Formula; Symmetry; Functional; Remark; Result
AgCe₃SiS₇; P6₃, no. 173; ML-r2SCAN; -; E_form -1.82 eV per atom
Na2Mg2AsP; P4mm; ML-r2SCAN; -; static dielectric constant 15.4
KTa0.5Sb0.5O3/PbZrO3 on KTaO3(001); -; an ML model of a dielectric-dependent hybrid+SOC; this method failed a lab check; VBM of KTa₀.₅Sb₀.₅O₃ relative to PbZrO₃ -1.30 eV
titanium nitride (001) on top of N-terminated Ti₃AlN(001); -; ML-r2SCAN+rVV10; this method failed a lab check; ideal work of separation (W_sep) 1.77 J/m2
Sr₀.₅Pb₀.₅TiO₃/La₀.₅Bi₀.₅InO₃ heterojunction on a (001) SrTiO₃ substrate; -; an ML model of a dielectric-dependent hybrid+SOC; this method failed a lab check; VBM of Sr₀.₅Pb₀.₅TiO₃ relative to La₀.₅Bi₀.₅InO₃ 0.25 eV
Nb₁₂As₇; P6̄, no. 174; ML-r2SCAN; -; unscreened plasma frequency 1.92 eV
1L-arsenene/iron(110) interface; -; ML-r2SCAN+rVV10 with HSE06 band edges; this method failed a lab check; Schottky barrier Φn 0.79 eV
SnCdO₃; Pnma, no. 62; ML-r2SCAN; without LO-TO splitting; highest Γ-point phonon frequency 716 cm^-1